{"formula": "Al6 Ge18 N30 O2 Y1", "sg": "P1", "xc": "ML-r²SCAN shifted to the HSE06 gap", "static refractive index n(0)": 2.32}
{"formula": "Ga3 In1 P4 S8 Zn8", "sg": "Pca2_1", "xc": "ML-r²SCAN+SOC", "spin-splitting coefficient αVB [eV Å]": 0.0766}
{"formula": "Cu2 F2 S1 Se1 Sr2", "sg": "P4mm", "xc": "ML-DFT-r2SCAN", "maximum squared thickness-shear coupling factor [%]": 0.2}
{"formula": "Al8 La7 Mg1 Rh1 Sc8 Zr7", "sg": "C2", "xc": "ML-DFT-r2SCAN", "cohesive energy (E_coh) [eV atom⁻¹]": 4.57}